Surrogate-model predictions

* Pm-3m VRh3(110) on Pnma Ir2Si(010): ML-r2SCAN+rVV10 work of separation W_sep 4.93 J/m²